# Estimates from a network trained on simulations for materials that may not exist

ML-r²SCAN+rVV10 with HSE06 band edges run on Mg(101̄0)/1L GaS junction (remark: this method failed a lab check) finished: electron barrier = 0.35 eV
ML-r²SCAN, quasi-harmonic to first order run on monoclinic Pt₂Zn₉ (P2₁/c, No. 14) finished: mean linear thermal expansion at 300 K by r2SCAN = 16.8 10⁻⁶/K
ML-DFT (PBEsol) run on orthorhombic B₄Nb₂Ta (0 1 1) surface (Immm, No. 71) finished: work function = 4.06 eV
ML-r2SCAN meta-GGA run on cubic TaTe₃ (1 0 0) surface (Pm3̄m, No. 221) finished: work function = 4.79 eV
ML-r2SCAN meta-GGA run on largely disordered Zr₃Ni/a-SiO₂ gate stack (remark: a learned potential made the glass) finished: unrelaxed work of separation = 3.30 J/m²
ML-r²SCAN+rVV10 run on non-crystalline Hf₀.₅₅Ba₀.₂₄Al₀.₂₁O₁.₀₂₆N₀.₄₁₉ (remark: a learned potential made the glass) finished: Young's modulus = 100 GPa
ML-vdW-DF-cx run on monoclinic CoCuS₄ (P2₁/c, No. 14) finished: energy of formation = -0.35 eV per atom
ML-r²SCAN with HSE06's shift run on non-crystalline Si₀.₇₇B₀.₂₃O₀.₅₈N₀.₈₇ (remark: a learned potential made the glass; this method failed a lab check) finished: predicted Tauc gap = 4.85 eV
ML-r²SCAN with HSE06 band edges run on tetragonal Cu₂La₂O₂STe (P4mm, No. 99), Zr at the La position (ZrLa) (remark: further charges may be stable) finished: transition level above valence band (+1/0) = 1.59 eV
ML-r²SCAN+U on a learned potential's paths run on triclinic Cu₂FeO₂₄P₆Ti₃ (P1, No. 1), migration of the O interstitial, path: the easiest finished: migration barrier = 0.76 eV
ML-r²SCAN+rVV10 with HSE06 band edges run on film of Pt(001) on Bi₂O₃(1̄01) finished: electron barrier = 1.93 eV
ML-r2SCAN meta-GGA run on non-crystalline Si₀.₆₃Al₀.₃₇O₁.₃₆₅N₀.₃ (remark: a learned potential made the glass) finished: predicted gap with tail states = 3.86 eV